Output of a DFT surrogate for known or invented materials (not simulated directly):

When Hf7NbO8 (Fm-3m) is calculated with ML-DFT (r2SCAN), the unscreened plasma frequency ω$_p$ from the r²SCAN functional is 3.3 eV.